Machine-learning estimates for materials that may not exist (not calculations).

Calculations on Nd7Nb8VO32 [C2] with ML-DFT-r2SCAN (remark: 4f moments left out) yield a largest atomic moment of 1.48 μB.
Calculations on Ru2Ba2SnSb [P4mm] with ML-DFT-r2SCAN yield a largest atomic moment of 0.134 μB.